Estimates, from a fitted model

# ML-estimated refractive index; ML-estimated bandgap [electronvolts]; ML-estimated volume modulus [GPa]; ML-estimated coefficient of thermal conductivity [W/(m K)]
AsF₃ = 1.5 6.23 9 1.3
Rb₃FeC₆O₆ = 1.6 3.08 38 2.1
hexagonal CsGdF₄ (P6̄, #174) = 1.5 8.90 45 1.8
ZnAlSmO₄ = 2.0 4.92 160 3.5
CuSe₂O₆F₂ = 1.6 3.08 20 2.1
Ag₀.₉₂₈Na₂.₀₇Y₀.₈Dy₀.₂Cl₆ = 1.7 4.62 24 0.52
K2NaGaF6 = 1.4 8.89 46 2.9
Lu₃ONS₂ = 2.4 2.74 100 2.9